compound, space group, system, method, remark, result
ScGa on Ge(110), -, -, ML-r2SCAN with HSE06 band edges, this method failed a lab check, φBn 0.45 eV
monoclinic Hg3Al2Se6, C2, "(100)-oriented surface, from the bulk band edges", ML-r2SCAN+rVV10, -, ionization energy 6.02 eV
monoclinic Ca3SnO5, P21, (101)-oriented surface, ML-r2SCAN+rVV10, -, surface energy 1.17 J/m2
β-Al0.5In0.25Ga1.25O3/β-Al0.75In0.25GaO3 on β-Ga2O3(010), -, -, an ML model of a dielectric-dependent hybrid + spin-orbit coupling, this method failed a lab check, band offset CBM(β-Al0.75In0.25GaO3) − CBM(β-Al0.5In0.25Ga1.25O3) 0.29 eV